Estimates, from a fitted model

For each compound: ML-estimated ε_0; ML-estimated volume per atom [Å³]; ML-estimated Young modulus [GPa]
La2MgGeO6: 22.4 11.80 207
Sb₂Te₅: 94 32.9 36.4
TlV2ZnAgO7: 13.0 14.55 63
Ca5Ta3.4Nb0.6Se15: 28.8 24.6 56
K₉Tb₃HoSF₁₉: 7.3 18.06 46.2
Tb₂MnCoS₆: 17.8 19.20 92
Ca0.63Sr1.37ZnMoO6: 26.2 12.28 147
ZrMgNb₂S₈: 35.9 20.8 71
MgBeO₂: 8.7 8.27 306
Ba₅Ta₂Nb₂S₁₅: 37.4 24.5 62
orthorhombic KSZrN [Pbcm, no. 57]: 21.5 19.30 114
Ba₂Ce₀.₀₁₈HoNb₀.₉₄O₆.₀₄Ta₀.₀₆: 39.5 15.01 208
TiBi₁₂S₂₀: 84 24.7 46.5
Eu₃LaNb₃S₁₂: 19.3 22.7 72
K2Er7ZnH5O15: 13.6 12.30 124
Fe₂S₃: 16.9 15.86 95